Crystal & Symmetry & Method & Result \\
\hline
Th2Se2S & R-3m & ML-r2SCAN meta-GGA & volume-normalised absorption cross-section of a small spherical particle in water over 400–700 nm 14.2 μm²/μm³ \\
Pd6NiMg5 & Immm & ML-r2SCAN meta-GGA & mean imaginary part of the interband dielectric function from 800 to 2500 nm 40.9 \\